# ML estimates for possibly hypothetical materials

crystal, space group, theory, onset of direct absorption at 1 per μm [eV]
YCo(CN)6, P63/mmc, ML-r2SCAN shifted to the HSE06 gap, 6.40